| compound | space group | method | average imaginary part of the interband relative permittivity (800–2500 nm) |
|---|---|---|---|
| BaTiSi4 | Amm2 | ML-r2SCAN | 28 |